# A fitted model's guesses for real and hypothetical materials (not calculations)

[ML-HSE06] Y4NPt3 (Cmmm): estimated band gap E_g = 0.00 eV
[an ML model of a learned potential] melt-quenched amorphous Al2O3–SiO2–Sc2O3 (35.1 mol% Al2O3, 47.3 mol% SiO2, 17.6 mol% Sc2O3): mass density (ρ) = 2.85 g/cm³
[ML-r2SCAN] potassium sodium iridium oxide (K3NaIrO4) (C2/c), at 300 K: κ_lat without phonon-isotope scattering = 1.55 W/m-K
[ML-HSE06] tantalum niobium oxide (TaNbO5) (Pnma), (101) surface, from the bulk band edges: VBM depth below vacuum = 9.62 eV
[ML-r2SCAN+rVV10] magnesium beryllium telluride (Mg3BeTe4) (P-43m), V_{Be}⁰, Be-rich: defect formation energy = 2.93 eV
[ML-r2SCAN+U] magnesium iron fluoride (Mg2FeF6) (P4_2/mnm), at 300 K: κ_lat without phonon-isotope scattering = 10.4 W/m-K
[ML-HSE06] calcium tantalum fluoride (CaTaF7) (P2_1/m), Ni_{Ta} (remark: further charges may be stable): (0/−) CTL above the VBM = 1.97 eV
[ML-HSE06] Ta4Co5Al5 (I-4), Al vacancy (remark: further charges may be stable): (0/−) CTL above the VBM = 0.64 eV
[ML-r2SCAN+D3] melt-quenched amorphous Ge5As21Te21Se53 (at.%) (remark: a learned potential made the glass): formation energy E_f = 0.00 eV per atom
[ML-HSE06] ZnAl10O16 (R3m), N on O's site (remark: further charges may be stable): (0/−) CTL above the VBM = 1.84 eV
[ML-r2SCAN] melt-quenched amorphous Si0.71Ta0.23Ti0.06O1.19N0.61 (remark: a learned potential made the glass): formation energy E_f = -2.19 eV per atom
[ML-r2SCAN+rVV10] ThSc2Co (Pnma), (210) surface: γ_surf = 1.50 J m-2
[ML-r2SCAN+rVV10] monolayer MoS2 on Bi(0001): unrelaxed work of separation W_sep = 0.30 J m-2
[ML-r2SCAN+rVV10] melt-quenched amorphous Si0.91Ca0.09O1.77N0.09 (remark: a learned potential made the glass): ΔE_f = -2.88 eV per atom
[ML-r2SCAN+rVV10 with HSE06 band edges] Pnma SrSnO3(001) on Aem2 Bi2TeO5(100): VBO (SrSnO3 − Bi2TeO5) = -1.27 eV
[ML-HSE06] amorphous As49Ge20Sb31 (remark: a learned potential made the glass): estimated bandgap without tail states = 1.41 eV
[ML-r2SCAN] amorphous SiO2/HfO2 with an oxide layer of 50% Y and 50% Zr (remark: a learned potential made the glass; this method failed a lab check; the HfO2 is largely crystalline): ΔV_th = -0.230 V
[ML-HSE06] melt-quenched amorphous Si0.5Mg0.42Ti0.08O0.94N0.42 (remark: a learned potential made the glass): estimated electronic gap counting tail states = 3.51 eV
[ML-r2SCAN] Nb3Rh on GaN(0001): γ_int = 0.77 J m-2
[ML-DD-RSH-CAM] calcium bismuth selenide (CaBi2Se4) (Pm), La_{Ca} (remark: further charges may be stable): (+/0) CTL above the VBM = 1.36 eV
[ML-r2SCAN+rVV10] Zn3O2(CO3) (P2/m): effective mass of electrons = 0.40 mₑ
[ML-r2SCAN] Pb4Si4O13(001) surface (P-1): γ_surf = 0.46 J m-2
[ML-r2SCAN] Rh12Pt8Ga5Sc10Mg5 (Fm-3m): ħω_p = 2.83 eV
[ML-r2SCAN+U] AgMn2Rb2H3Br5 (Cm): formation enthalpy = -1.01 eV per atom
[ML-r2SCAN] melt-quenched amorphous La2O3–SiO2–Ta2O5 (30.5 mol% La2O3, 47.3 mol% SiO2, 22.1 mol% Ta2O5) (remark: a learned potential made the glass): estimated electronic gap counting tail states = 4.17 eV
[ML-r2SCAN with HSE06 band edges] Yb3Si5/AlN(10-10) Schottky junction (remark: this method failed a lab check): n-type barrier height = 2.46 eV
[ML-r2SCAN] cobalt lead nitride (Co3PbN) (Pm-3m) (remark: without LO-TO splitting): highest phonon wavenumber at q = 0 (without LO–TO splitting) = 507 1/cm
[ML-PBEsol] Sr6BiAlB6O18 (R-3): bulk modulus K = 89 GPa
[ML-r2SCAN+rVV10] hexagonal LaBr3(11-20)/monoclinic Bi2O3(010) (remark: this method failed a lab check): work of separation W_sep = 0.25 J m-2
[ML-r2SCAN] CaLi2P2O7 (P-1) (remark: without LO-TO splitting): highest phonon wavenumber at q = 0 (without LO–TO splitting) = 1189 1/cm
[ML-HSE06 with spin–orbit coupling] interface of AlAs0.1875P0.8125 with In0.125Al0.875As0.0625P0.9375 on a (001) InP substrate (remark: this method failed a lab check): CBO (In0.125Al0.875As0.0625P0.9375 − AlAs0.1875P0.8125) = 0.07 eV
[ML-HSE06] cadmium titanium oxide (CdTi2O5) (Cmcm): high-frequency dielectric constant ε_∞ = 4.33